Rough figures, taken from calculations and perturbed at random.

Question: For largely disordered PbW on amorphous Al2O3 (remark: a learned potential made the glass), what is the unrelaxed work of separation in approximate r²SCAN? Answer: about 0.8 J/m².
We consider migration of the Zn$_{\mathrm{Ag}}$–V$_{\mathrm{Ag}}$ pair in fcc Ag, for which the approximate r²SCAN solute-vacancy binding energy (positive if they attract) is about -0.01 eV.
Note on As replacing P at the interface between In$_{0.5}$Al$_{0.5}$P and the In$_{0.5}$Ga$_{0.5}$P(001) substrate (0.78×10¹⁴ atoms/cm²): segregation energy (from the interior of In0.5Ga0.5P) with approximate r²SCAN is 0.0 eV.
The lowest energy found relative to the nearest pair (charge -2, 4.05 Å apart) for a nearest-neighbor Sc$_{\mathrm{Zr}}$–N$_{\mathrm{O}}$ pair in m-ZrO$_2$, according to approximate r²SCAN, is -0.1 eV.
Within the approximate r²SCAN approximation, the migration barrier (along [0 0 1]) for interstitial La diffusion in β-Si$_3$N$_4$ (q = +3) takes the value about 0.49 eV.
